{"formula": "Hf5Si3 contact to Si(100), with segregated Ge", "xc": "ML-r²SCAN with HSE06 band edges", "remark": "this method failed a lab check", "hole barrier [eV]": 0.80}
{"formula": "Hf2Ga3 on Si(001), with segregated Mo", "xc": "ML-r²SCAN with HSE06 band edges", "remark": "this method failed a lab check", "hole barrier [eV]": 0.79}
{"formula": "LaPd5 contact to AlGaAs2(001)", "xc": "ML-r²SCAN with HSE06 band edges", "remark": "this method failed a lab check", "hole barrier [eV]": 0.77}
{"formula": "NiB on diamond(001)", "xc": "ML-r²SCAN with HSE06 band edges", "remark": "this method failed a lab check", "hole barrier [eV]": 0.80}
{"formula": "PtSn2 contact to AlGaAs2(110)", "xc": "ML-r²SCAN with HSE06 band edges", "remark": "this method failed a lab check", "hole barrier [eV]": 0.68}
{"formula": "YNi contact to Si(100), with segregated Au", "xc": "ML-r²SCAN with HSE06 band edges", "remark": "this method failed a lab check", "hole barrier [eV]": 0.83}
{"formula": "YC2 on O-terminated diamond(001)", "xc": "ML-r²SCAN with HSE06 band edges", "remark": "this method failed a lab check", "hole barrier [eV]": 1.64}
{"formula": "Pd3B on InGaP2(001)", "xc": "ML-r²SCAN with HSE06 band edges", "remark": "this method failed a lab check", "hole barrier [eV]": 0.82}
{"formula": "Gd3Si5 contact to 3C-SiC(100)", "xc": "ML-r²SCAN with HSE06 band edges", "remark": "this method failed a lab check; 4f levels left out", "hole barrier [eV]": 1.86}
{"formula": "VRh3 on AlN(10-10)", "xc": "ML-r²SCAN with HSE06 band edges", "remark": "this method failed a lab check", "hole barrier [eV]": 2.69}
{"formula": "V3Sb contact to β-Ga2O3(001)", "xc": "ML-r²SCAN with HSE06 band edges", "remark": "this method failed a lab check", "hole barrier [eV]": 4.13}
{"formula": "TaSn2 on β-Ga2O3(001)", "xc": "ML-r²SCAN with HSE06 band edges", "remark": "this method failed a lab check", "hole barrier [eV]": 3.68}
{"formula": "Rh3Se8 contact to InAlAs2(001)", "xc": "ML-r²SCAN with HSE06 band edges", "remark": "this method failed a lab check", "hole barrier [eV]": 0.68}
{"formula": "Zr3Cu4Si2 contact to Ge(111)", "xc": "ML-r²SCAN with HSE06 band edges", "remark": "this method failed a lab check", "hole barrier [eV]": 0.17}
{"formula": "MoB contact to diamond(111)", "xc": "ML-r²SCAN with HSE06 band edges", "remark": "this method failed a lab check", "hole barrier [eV]": 0.91}
{"formula": "RhPb2 contact to c-BN(110)", "xc": "ML-r²SCAN with HSE06 band edges", "remark": "this method failed a lab check", "hole barrier [eV]": 3.63}